# Neural-network predictions for materials that may not exist (not simulated directly)

YNAg (P-43m) | ML-r²SCAN | predicted bandgap energy: 0.00 eV
cubic Fe15Rh (Pm-3m, no. 221) | ML-r²SCAN | ρ(300 K): 11.4 μΩ·cm
Ru3Rh/a-Al2O3 interface, with 7 O/nm² at the interface | ML-r²SCAN (remark: a learned potential made the glass) | unrelaxed work of adhesion: 1.49 J/m^2
monoclinic Cu2Ti2O5 (C2, no. 5) | ML-r²SCAN and HSE06 | high-frequency dielectric constant: 5.61
CaHfO3–Ba0.5Sr0.5HfO3 heterointerface grown on SrTiO3(001) | an ML model of a dielectric-dependent hybrid with spin–orbit coupling (remark: this method failed a lab check) | conduction-band offset (Ba0.5Sr0.5HfO3 minus CaHfO3): -0.84 eV
amorphous Ga45Al34Co21 oxide | ML-r²SCAN (remark: a learned potential made the glass) | dielectric constant κ (static): 10.6
BaNiO3(10-10) deposited on NaHF2(01-12) | ML-r²SCAN+rVV10 (remark: this method failed a lab check) | interface separation energy: 0.46 J/m^2
CrB on InAlP2(001) | ML-r²SCAN with HSE06 band edges (remark: this method failed a lab check) | n-type SBH: 1.08 eV
monoclinic Ni2ZnSiSe2S2(3 0 -1) surface (C2, no. 5) | ML-r²SCAN+rVV10 | surface energy σ: 0.68 J/m^2
non-crystalline B22H6Si72 (mass density 2.071 g cm⁻³) | ML-r²SCAN (remark: a learned potential made the glass) | dielectric constant κ (static): 16.9
tetragonal MgCeN2 (I4_1/amd, no. 141) | ML-r²SCAN+rVV10 | incompressibility: 145 GPa
monoclinic SrAgSeF(0 1 0) surface (Cm, no. 8), from the bulk band edges | ML-r²SCAN | ionization potential: 4.67 eV
non-crystalline SiO2–Al2O3–MgO (57 mol% SiO2, 26.6 mol% Al2O3, 16.5 mol% MgO) | ML-r²SCAN (remark: a learned potential made the glass) | form. energy: -3.00 eV per atom
Ta3B4 on AlGaSb2(110) | ML-r²SCAN with HSE06 band edges (remark: this method failed a lab check) | n-type SBH: 0.30 eV
orthorhombic PuAsTe (Pnna, no. 52) | an ML model of an optimally tuned hybrid with spin-orbit coupling | predicted bandgap energy: 0.56 eV
orthorhombic NiHF3 (Cmcm, no. 63) | ML-r²SCAN+U | predicted bandgap energy: 4.86 eV
orthorhombic TiWGe4 (F222, no. 22) | ML-r²SCAN | E_f: -0.12 eV per atom
tetragonal AgCu4Te2S(1 0 0) surface (P4/mmm, no. 123) | ML-GGA-PBEsol | vacuum work function: 5.02 eV
orthorhombic RaLaCuTe3 (Pnma, no. 62) | ML-r²SCAN+rVV10 | incompressibility: 37.4 GPa
non-crystalline TiO2–HfO2 (67 mol% TiO2, 33 mol% HfO2) | ML-r²SCAN with HSE06's shift (remark: a learned potential made the glass; this method failed a lab check) | predicted optical band gap E_g from the Tauc plot: 4.11 eV
cubic Cu (I-43m, no. 217), Mn as a dilute alloying solute | ML-r²SCAN | enthalpy of solution from the pure element: 0.13 eV
tetragonal In2Cu45Ag10Au3 (I-42m, no. 121) | ML-r²SCAN | predicted bandgap energy: 0.00 eV
triclinic Cu2In4N2H4ClBr2 (P-1, no. 2) | ML-HSE | predicted bandgap energy: 1.44 eV
AgBr(111) deposited on BeSiN2(010) | ML-r²SCAN+rVV10 (remark: this method failed a lab check) | interface separation energy: 0.92 J/m^2
non-crystalline In2O3–Nb2O5–Ga2O3 (66 mol% In2O3, 19 mol% Nb2O5, 15 mol% Ga2O3) | ML-r²SCAN (remark: a learned potential made the glass) | dielectric constant κ (static): 17.5
single-layer GeS/In(001) | ML-r²SCAN+rVV10 | rigid work of separation: 0.46 J/m^2
non-crystalline SiO2–P2O5 (80.2 mol% SiO2, 19.8 mol% P2O5) | ML-r²SCAN with HSE06's shift (remark: a learned potential made the glass; this method failed a lab check) | predicted optical band gap E_g from the Tauc plot: 7.74 eV
monoclinic CaC2(1 0 -1) surface (P2, no. 3) | ML-r²SCAN | ionization potential: 3.14 eV
V8CO3 (C2/m) | ML-r²SCAN | incompressibility: 227 GPa
monoclinic V5S8(1 1 -1) surface (C2/m, no. 12) | ML-RPBE | RPBE adsorption energy of H: 0.27 eV
MoNi4 on O-terminated diamond(110) | ML-r²SCAN | interface energy E_int: 0.85 J/m^2
VPd2 on GaN(10-10) | ML-r²SCAN with HSE06 band edges (remark: this method failed a lab check) | n-type SBH: 0.87 eV